ML estimates for possibly hypothetical materials

Task: estimate the ML-r²SCAN+rVV10 result for WS2 monolayer on a NiAl(110) electrode.
Answer: work per unit area to rigidly separate the interface 0.58 J m⁻²

Q: What does ML-r²SCAN+rVV10 give for monolayer Bi2Se3 on Au(110)?
A: The work per unit area to rigidly separate the interface is 0.82 J m⁻².

Task: estimate the ML-r²SCAN+rVV10 result for GaSe monolayer on an Ag(110) electrode.
Answer: work per unit area to rigidly separate the interface 0.53 J m⁻²

Q: What does ML-r²SCAN+rVV10 give for monolayer BiOBr on IrO2(110)?
A: The work per unit area to rigidly separate the interface is 0.74 J m⁻².

Q: What does ML-r²SCAN+rVV10 give for monolayer PtSe2 on Sn(101)?
A: The work per unit area to rigidly separate the interface is 0.48 J m⁻².

Q: What does ML-r²SCAN+rVV10 give for BiOBr monolayer on an AuIn2(111) electrode?
A: The work per unit area to rigidly separate the interface is 0.28 J m⁻².

Task: estimate the ML-r²SCAN+rVV10 result for α-In2Se3 monolayer (tetrahedral In down) on a NbS2 electrode.
Answer: work per unit area to rigidly separate the interface 0.26 J m⁻²

Task: estimate the ML-r²SCAN+rVV10 result for MoSe2 monolayer on a Cr(100) electrode.
Answer: work per unit area to rigidly separate the interface 2.11 J m⁻²

Q: What does ML-r²SCAN+rVV10 give for WSSe monolayer (Se side down) on a TiN(100) electrode?
A: The work per unit area to rigidly separate the interface is 0.55 J m⁻².

Q: What does ML-r²SCAN+rVV10 give for Bi2Te3 monolayer on a Rh(100) electrode?
A: The work per unit area to rigidly separate the interface is 3.07 J m⁻².

Q: What does ML-r²SCAN+rVV10 give for SnS monolayer on a Bi(0001) electrode?
A: The work per unit area to rigidly separate the interface is 0.38 J m⁻².

Q: What does ML-r²SCAN+rVV10 give for h-BN monolayer on a Ni(111) electrode?
A: The work per unit area to rigidly separate the interface is 0.79 J m⁻².